1. a-SiO2/(Lu,Ag)O_x/a-HfO2 (Lu:Ag = 75:25 in the interlayer): ML-r²SCAN (remark: a learned potential made the glass; this method failed a lab check; the HfO2 is largely crystalline) Vth change -0.592 V
2. rhombohedral K3Y2HfTl3PtO13 (#166): ML-r²SCAN (remark: without LO-TO splitting) ω_max(Γ) 647 1/cm